Estimated by a model fitted to DFT

monoclinic HfO$_{2}$, fluorine at the oxygen position complexed with the manganese interstitial (F$_{O}$–Mn$_{i}$) / ML-estimated HSE (remark: shallow levels aren't counted) / (2+/3+) defect level above the top of the valence band: 2.49 eV
GaN, missing gallium atom complexed with the nitrogen self-interstitial (v$_{Ga}$–N$_{i}$) / ML-HSE (remark: shallow levels aren't counted) / (-/0) defect level above the top of the valence band: 2.23 eV